A fitted model's guesses for real and hypothetical materials (not calculations):

ML-r²SCAN run on La8Al3Ga13Co4 in I-4 finished: elastic stiffness constant C12 = 44 GPa
ML-r²SCAN run on Mn3Ga2Si3 in P-1 finished: elastic stiffness constant C12 = 60 GPa